ML-r2SCAN and HSE06 gives Ca4EuO(GaO3)3 (Cm) a sum of infrared (IR) band intensities of 12480 km/mol.

ML-r²SCAN gives the ytterbium platinum germanide YbPtGe (Pnma, no. 62) an abs. cross section per particle volume (small sphere in water, 700–1350 nm) of 7.07 μm²/μm³.